Surrogate-model predictions for real and hypothetical materials (not calculations):

* Zr₂ScSi₂P₄Ir₃(112) (Pnma): ML-DFT-r2SCAN WF 4.4 eV
* TeCu₂Si₂(103) (I4/mmm): ML-DFT-PBEsol WF 4.6 eV
* Al₂PtMg₂(110) (C2/m): ML-DFT-r2SCAN WF 3.6 eV
* GdGaGe (I41md), (001) surface: ML-DFT-r2SCAN WF 4.0 eV
* In₂Ca₄N(001) (I4₁/amd): ML-DFT-r2SCAN WF 3.2 eV
* Ta₃Pa₂Zr₃B₄C₃(114) (I4̄m2): ML-DFT-r2SCAN WF 3.5 eV
* Al₂Co₉Y(211) (P4/mbm): ML-DFT-r2SCAN WF 4.1 eV
* MgLa(100) (P4/mmm): ML-DFT-r2SCAN WF 2.9 eV
* Y₃SeS₂(103) (Immm): ML-DFT-PBEsol WF 2.5 eV
* Pr3Y2Sn3 (Cmcm), (112) surface: ML-DFT-r2SCAN WF 3.4 eV
* Pd₂Y(100) (Fd3̄m): ML-DFT-r2SCAN WF 3.5 eV
* Pt₄Pd₃Mn(111) (C2/m): ML-DFT-r2SCAN WF 4.9 eV